- Cd2Ge3O8 (space group C2/m): ML-r2SCAN+rVV10 net magnetization 0.000 Bohr magnetons per atom
- Al9C2Te9 (space group R3m, No. 160): ML-HSE06 density 4.36 g/cm3
- CaLa7Zr16Ga2Sn14 (space group P1): ML-r2SCAN cell volume per atom 25.6 Å3/atom
- AsORhRu (space group P4/nmm, No. 129): ML-r2SCAN ε″ (interband, 1.5 eV) 17.5